Surrogate-model predictions

The B_Si-Ga_C pair in 4H-SiC in P63mc was studied in estimated HSE06, where its association energy for B_Si(0) + Ga_C(+1) → B_Si–Ga_C(+1) equals 2.49 eV. The Li_Ga substitutional defect directly beside the Sc-on-Ga substitution in β-Ga2O3 in C2/m was studied in estimated HSE06 (remark: shallow levels aren't counted), where its transition level above valence band (-1/-2) equals 1.64 eV. W interstitial in the +2 charge state in SnO2 in P42/mnm (rutile) was studied in estimated HSE06, where its migration barrier equals 1.58 eV. Cd on In's site next to Zr on In's site in bixbyite In2O3 was studied in ML-predicted HSE06, where its energy lowering upon pairing, Cd_In(0) + Zr_In(+1) → Cd_In–Zr_In(+1) equals 0.23 eV. An iron atom occupying a silicon site next to substitutional tellurium on the nitrogen sublattice in beta-Si3N4 was studied in ML-estimated HSE06 (remark: shallow levels aren't counted), where its transition level for +3/+1 relative to the VBM equals 0.21 eV. Within ML-HSE06, Sn on the Al site paired with an extra, interstitial Ni atom in alpha-Al2O3 in R-3c (remark: shallow levels aren't counted) is found to have a +2/+1 thermodynamic level below the CBM of 4.67 eV. Within surrogate HSE06, the Cl_N-Fe_Si pair in orthorhombic Si2N2O is found to have a binding energy associated with Cl_N(+2) + Fe_Si(-1) → Cl_N–Fe_Si(+1) of 2.32 eV. Within ML-predicted HSE06, an extra, interstitial Cl atom beside substitutional Ga on the Ti sublattice in rutile TiO2 (remark: shallow levels aren't counted) is found to have a E(+1/0) − E_VBM of 0.43 eV. Within ML-HSE06, Mn on the Ga site paired with a Ta_Ga substitution in zinc-blende GaP (remark: shallow levels aren't counted) is found to have an energy of the -1/-2 transition below the conduction band bottom of 0.02 eV. Within surrogate HSE06, Fe on the Mo site next to substitutional Ga on the S sublattice in 2H-MoS2 is found to have a complex binding energy for total charge -1 of 0.1 eV. Within ML-estimated HSE06, the first-neighbour pair formed by Cd on the Ti sublattice and the Na_Sr substitutional defect in tetragonal SrTiO3 (remark: shallow levels aren't counted) is found to have a (0/-1) level measured from the valence band maximum of 0.48 eV. A nearest-neighbor pair of a missing Hf atom and substitutional Ba on the Hf sublattice in polar orthorhombic HfO2 was studied in estimated HSE06, where its binding energy (positive if they attract) (Ba_Hf(-2) + v_Hf(0) → Ba_Hf–v_Hf(-2)) equals 1.96 eV.